Properties predicted by machine learning (not calculations)

formula; space group; system; method; remark; defect formation energy at mid-gap [eV]
BeSe4Zn3; I-42m; point defect Al_Zn, growth conditions giving the lowest defect formation energy; ML-r2SCAN with HSE06 band edges; further charges may be stable; 0.0
HfO2; P42/nmc; Al on Hf's site, in the growth that favours it most; ML-r2SCAN with HSE06 band edges; further charges may be stable; 0.3